orthorhombic copper cadmium germanium selenide, gallium at the germanium position | ML-DFT-HSE06 (remark: further charges may be stable) | donor level (+1/0) above E_v: 0.01 eV
tetragonal Zn2GeSiP4 (space group I-4), tellurium at the germanium position | ML-r2SCAN with HSE06 band edges (remark: further charges may be stable) | donor level (+1/0) above E_v: 1.19 eV